Surrogate-model predictions

crystal	space group	case	functional	result
CdTe	-	diffusing C interstitials in the -1 charge state, zinc-blende	ML-predicted HSE06	migration barrier 0.87 eV
GeO2	-	N_int carrying total charge -3, α-quartz	ML-r2SCAN	migration barrier 1.64 eV
InP	F-43m	+1 state of interstitially diffusing Al, zinc-blende	ML-r2SCAN	long-range migration barrier 1.2 eV
CaF2	Fm-3m	interstitial K [+1], fluorite-type	ML-estimated HSE06	rate-limiting migration barrier 1.98 eV
bcc W	-	H_W–V_W pair	ML-r2SCAN	energy barrier for diffusion (excluding formation) 1.19 eV
zinc-blende GaSb	-	La atom at an interstitial site in charge state +3	estimated HSE06	migration barrier 1.39 eV
SiC	-	S_Si with a neighbouring V_Si [-2], 3C	surrogate HSE06	migration barrier 4.49 eV
Si2N2O	-	As on interstitial sites with charge 0, orthorhombic	surrogate r2SCAN	migration barrier 0.77 eV
TiO2	P42/mnm	migration of interstitial F, rutile, charge +1	estimated r2SCAN	rate-limiting migration barrier 1.51 eV
zinc-blende ZnSe	-	Te(Se) diffusing via V(Se) carrying total charge 0	ML-HSE06	migration energy 2.46 eV
ZrO2	-	interstitial Ni carrying total charge +3, monoclinic	ML-r2SCAN	hopping barrier for long-range diffusion 3.21 eV
Y3Al5O12	-	interstitial Br atoms with charge +1, garnet	ML-predicted HSE06	migration enthalpy 1.11 eV
HfO2	-	Au interstitial in charge state +1, polar orthorhombic	ML-predicted r2SCAN	migration energy 1.2 eV